{"formula": "V3Pd5Au", "sg": "Imm2", "xc": "ML-DFT (r2SCAN)", "Drude plasma frequency [eV]": 2.31}
{"formula": "ScSnZn2", "sg": "P4/mmm, No. 123", "xc": "ML-DFT (r2SCAN)", "Drude plasma frequency [eV]": 5.66}
{"formula": "Ru3Si7Sn2Sr", "sg": "P4/mmm, No. 123", "xc": "ML-DFT (r2SCAN)", "Drude plasma frequency calculated with r2SCAN [eV]": 2.87}
{"formula": "Au4Si2Sr", "sg": "Cmmm, No. 65", "xc": "ML-DFT (r2SCAN)", "Drude plasma frequency [eV]": 5.93}
{"formula": "LaEr6Ga3Ge12Pd4", "sg": "P4mm", "xc": "ML-DFT (r2SCAN)", "Drude plasma frequency [eV]": 3.78}
{"formula": "La2Ni4GaSi", "sg": "P-3m1", "xc": "ML-r2SCAN, from the Fermi surface", "mean plasma energy ħω_p [eV]": 4.60}
{"formula": "CScSnTa", "sg": "P-3m1, No. 164", "xc": "ML-DFT (r2SCAN)", "Drude plasma frequency [eV]": 4.28}
{"formula": "ordered Al3.5In5Ga0.5RhAu", "sg": "Cm, No. 8", "xc": "ML-DFT (r2SCAN)", "Drude plasma frequency [eV]": 4.45}
{"formula": "B5BeTi3", "sg": "R32, No. 155", "xc": "ML-DFT (r2SCAN)", "Drude plasma frequency [eV]": 4.73}
{"formula": "Ga7MgRuSc3Sn4", "sg": "P-1, No. 2", "xc": "ML-DFT (r2SCAN)", "Drude plasma frequency [eV]": 3.86}
{"formula": "Co8CuY3", "sg": "R3m, No. 160", "xc": "ML-DFT (r2SCAN)", "Drude plasma frequency [eV]": 2.80}
{"formula": "Sr3Ca7LaN6", "sg": "P2/m", "xc": "an ML model of the bands' velocities (r2SCAN, with PBEsol's spin-orbit correction)", "Drude plasma frequency calculated with r2SCAN [eV]": 1.82}